Estimated by a model fitted to DFT

According to ML-predicted HSE06, substitutional Mg on the Hf site directly beside an interstitial Cr atom in HfO2 (space group Pca21) has an energy released by the reaction Mg_Hf(-2) + Cr_i(0) → Mg_Hf–Cr_i(-2) of 0.48 eV.
At the ML-HSE06 level, N at a site normally held by O and Be substituting for Mg on neighbouring sites in MgO (space group Fm-3m) shows a pair binding energy at total charge +4 of 2.46 eV.